Estimates, from a fitted model

ML-estimated nanoindentation hardness (Ti1.08Nb0.18Ta0.72Cr4.02): 9.7 gigapascals
Typical ML-estimated hardness of InSb0.31P0.69: 4.42 GPa